ML-r²SCAN gives TiYGe4 (space group Amm2, No. 38) a phonon-limited resistivity at 300 K of 33.7 μΩ cm.